Estimated by a model fitted to DFT

At the ML-predicted HSE06 level, the Cu_i-K_i complex in alpha-quartz SiO2 (P3221) (remark: shallow levels aren't counted) shows a transition level below conduction band (0/-2) of 0.24 eV.
At the estimated HSE06 level, substitutional Mg on the C site with F occupying one C site as its nearest neighbour in 4H-SiC (remark: shallow levels aren't counted) shows a ε(0/-1) measured down from the conduction band edge of 1.23 eV.
According to ML-estimated HSE06, the nearest-neighbour pair of N at a site normally held by O and the F_i defect in α-Al2O3 has a binding energy (positive if they attract) (N_O(+3) + F_i(+1) → N_O–F_i(+4)) of 2 eV.
At the estimated HSE06 level, Se on Si's site next to interstitial Co in silicon shows an energy lowering upon pairing, Se_Si(+1) + Co_i(+1) → Se_Si–Co_i(+2) of -0.22 eV.
At the ML-HSE06 level, a single F atom replacing O immediately neighbouring In occupying one Zr site in HfZrO4 (Pc) (an ordered alloy) shows a neutral complex dissociation energy of 5.02 eV.
At the estimated HSE06 level, Y substituting for Ga as a nearest neighbour of an extra Ni atom between lattice sites in β-Ga2O3 (C2/m) shows a binding energy (positive if they attract) (Y_Ga(0) + Ni_i(0) → Y_Ga–Ni_i(0)) of 0.16 eV.
At the ML-predicted HSE06 level, the first-neighbour pair formed by a single Ge atom replacing Ti and the K_i defect in rutile (TiO2) shows a binding energy for all-neutral constituents of 0.05 eV.
According to surrogate HSE06, the Cu_i defect and one S atom in place of a host O atom on neighbouring sites in o-HfO2 (Pca21) (remark: shallow levels aren't counted) has a ε(+6/+4) above the valence band maximum of 0.97 eV.
According to surrogate HSE06, F on O's site next to Mo on Zr's site in monoclinic ZrO2 (remark: shallow levels aren't counted) has a +2/+1 level relative to the VBM of 3 eV.
According to ML-estimated HSE06, interstitially diffusing Cr in the +3 charge state in ZnSe (zinc-blende) has a kinetic barrier to long-range diffusion of 1.2 eV.
According to estimated r2SCAN, the In_N-V_N pair in ZrN (rock-salt) has a migration energy of 3.88 eV.
According to ML-estimated r2SCAN, interstitial Ni atoms in the 0 charge state in InP (F-43m) (zinc-blende) has a migration energy of 0.73 eV.
At the ML-predicted HSE06 level, the 1NN complex of the Na interstitial with C occupying one Zn site in wurtzite ZnO shows a binding energy of the +3 complex of -0.37 eV.
According to ML-predicted HSE06, a complex of arsenic substituting for oxygen and gallium in place of one tin atom in alpha-SnO (P4/nmm) has a E_B (neutral) of 0.95 eV.
According to estimated HSE06, F on the Ge sublattice in the first coordination shell of the Fe_Ge substitutional defect in germanium has an energy released by the reaction F_Ge(+1) + Fe_Ge(0) → F_Ge–Fe_Ge(+1) of 0.95 eV.
According to ML-predicted HSE06, the C_Ga-Se_As pair in zinc-blende GaAs has a binding energy of the neutral pair of 1.08 eV.
At the ML-predicted HSE06 level, the As_F-F_i pair in CaF2 (Fm-3m) (remark: shallow levels aren't counted) shows a -1/-2 transition level relative to the CBM (downward) of 3.45 eV.
According to ML-HSE06, C on La's site next to Ti on La's site in hexagonal La2O3 (P-3m1) (remark: shallow levels aren't counted) has a +4/+3 level, VBM-referenced of 0.44 eV.
According to ML-HSE06, the N_O-F_i complex in bixbyite Sc2O3 (remark: shallow levels aren't counted) has a transition level above valence band (+1/0) of 2.12 eV.
According to estimated HSE06, the Mg_Al-N_i complex in wurtzite AlN has an energy gain upon Mg_Al(-1) + N_i(0) → Mg_Al–N_i(-1) of 0.39 eV.
According to ML-estimated HSE06, a nearest-neighbor pair of an extra, interstitial H atom and an extra, interstitial Co atom in rhombohedral perovskite LaAlO3 has an association energy for Co_i(+1) + H_i(-1) → Co_i–H_i(0) of 0.69 eV.
At the ML-predicted HSE06 level, Se on S's site next to interstitial H in 2H-WS2 shows a binding energy (positive if they attract) (Se_S(0) + H_i(+1) → Se_S–H_i(+1)) of 0.12 eV.
At the ML-HSE06 level, C on S's site next to Cu on Mo's site in 2H-MoS2 (P63/mmc) (remark: shallow levels aren't counted) shows a transition level above valence band (-2/-3) of 1.43 eV.
At the estimated HSE06 level, a complex of Co on the Ge site and a P_Ge substitution in SiGe, ordered as zinc blende (the real alloy is random) (remark: shallow levels aren't counted) shows a +1/0 charge-state transition energy above the VBM of 0.37 eV.